* melt-quenched amorphous GeAsTeS (atomic ratio Ge:As:Te:S = 10:25:37:28): an ML model of a learned potential density 4.38 g/cm³
* amorphous Si55Ir45 oxide: an ML model of a learned potential density 3.68 g/cm³
* amorphous Si49Sc30Al21 oxide: an ML model of a learned potential density 2.74 g/cm³
* amorphous Sb20Si30Se50: an ML model of a learned potential density 3.83 g/cm³
* amorphous Al58Si27Y15 oxide: an ML model of a learned potential density 3.10 g/cm³
* amorphous Mg54S26Al20 oxide: an ML model of a learned potential density 2.95 g/cm³
* melt-quenched amorphous Si–Sc–O–N (33.6 at.% Si, 4.2 at.% Sc, 39.8 at.% O and 22.4 at.% N): an ML model of a learned potential density 2.70 g/cm³
* melt-quenched amorphous Al–Si–La–O–N (26.7 at.% Al, 13.3 at.% Si, 1.7 at.% La, 36.8 at.% O and 21.6 at.% N): an ML model of a learned potential density 3.13 g/cm³
* amorphous Si40Se60: an ML model of a learned potential density 3.04 g/cm³
* melt-quenched amorphous Sr–Si–Ta–O–N (16.6 at.% Sr, 13.5 at.% Si, 9.5 at.% Ta, 46.5 at.% O and 13.9 at.% N): an ML model of a learned potential density 4.88 g/cm³
* melt-quenched amorphous GeAsSeS (atomic ratio Ge:As:Se:S = 20:22:26:32): an ML model of a learned potential density 3.45 g/cm³
* melt-quenched amorphous GaGeSbTeSe (atomic ratio Ga:Ge:Sb:Te:Se = 11:6:18:61:4): an ML model of a learned potential density 5.64 g/cm³
* amorphous Ge22Ga4Sn4Te57S13: an ML model of a learned potential density 5.07 g/cm³
* amorphous Y45Si36Al19 oxide: an ML model of a learned potential density 3.83 g/cm³
* melt-quenched amorphous GeAsSbSe (atomic ratio Ge:As:Sb:Se = 10:5:9:76): an ML model of a learned potential density 4.34 g/cm³
* amorphous Mg54Si24Sr22 oxide: an ML model of a learned potential density 3.31 g/cm³